Surrogate-model predictions

## fcc Ac(111) covered by cubic V₃Ge(111)
ML-r2SCAN+rVV10 results
work of separation: 2.72 J m⁻²